Task: estimate the ML-DFT (r2SCAN) result for Cl1 Ir1 O2 (space group Cmcm, No. 63).
Answer: elastic constant (C11) 115 GPa

Task: estimate the ML-r²SCAN+rVV10 result for ordered InSb<sub>0.75</sub>P<sub>0.25</sub> (space group P-43m, No. 215).
Answer: elastic constant (C11) 72 GPa

Task: estimate the ML-r²SCAN+U result for Fe3 H6 O14 Se2 Tl1 (space group R-3m, No. 166).
Answer: elastic constant (C11) 120 GPa

Q: What does ML-PBEsol+U give for VMo3Se8 (space group P-6m2)?
A: The elastic constant (C11) is 174 GPa.